Machine-learning estimates, not calculations

Compound, Symmetry, System, Method, Remark, Result
silicon (Si), -, interstitial O atom complexed with an interstitial Na atom, surrogate HSE06, -, pair binding energy (> 0 is attractive) for neutral defects 0.35 eV
indium phosphide (InP), -, substitutional Ga impurity at the P site complexed with a substitutional Ga impurity at the In site, ML-HSE06, -, pair binding energy (> 0 is attractive) for E_F at midgap 0.43 eV
ZnO, P63mc, "Sn migration by the vacancy mechanism, wurtzite, on Zn's site, paired with a vacancy of Zn, charge -2", ML-estimated HSE06, -, migration barrier 1.37 eV
monoclinic hafnium oxide, -, interstitial vanadium atom complexed with a substitutional Ba impurity at the Hf site, ML-predicted HSE06, -, pair binding energy (> 0 is attractive) for E_F at the CBM -0.13 eV
4H-silicon carbide, -, antisite Si on the C sublattice complexed with a substitutional F impurity at the Si site, estimated HSE06, shallow levels aren't counted, transition level ε(+/0) measured from the VBM 1.88 eV
θ-alumina, "C2/m, monoclinic", "Cdᵢ diffusion, 2+ charge state", ML-r2SCAN, -, migration barrier 0.81 eV
calcium fluoride (CaF₂), "Fm-3m, cubic", interstitial O atom complexed with a Ca vacancy defect, ML-predicted HSE06, shallow levels aren't counted, transition level ε(+/0) measured from the VBM 0.87 eV
α-quartz silica, "P3₂21, trigonal", substitutional Zn impurity at the Si site complexed with a substitutional Nb impurity at the Si site, ML-HSE06, -, pair binding energy (> 0 is attractive) for Nb_Si⁰ + Zn_Si²⁻ → (Nb_Si–Zn_Si)²⁻ 0.37 eV